Estimates, from a fitted model

# ML-estimated incompressibility [GPa]; ML-estimated temperature of fusion [K]
Ga2Si | 68 584
Co2O | 160 1550
N4Si | 28 610
AlGe3Pr | 75 1073
Mg0.98Fe0.02CO3 | 110 1308
CuIr | 230 1674
Co2.9Pd0.1O4 | 210 1775
Zr3BiC2 | 150 2508
EuICl | 33 1043
MgSb2Sn | 44 786
Ba2N4PPr | 90 1748
B7Ce3Co11Ho2 | 170 1706
Li0.56Na0.44YF4 [I41/a] | 76 1110
Gd0.31Sm0.69FeO3 [Pnma] | 180 1947
Hf2ZnO4 | 160 2136
Co0.92Cr0.08F2 | 100 1320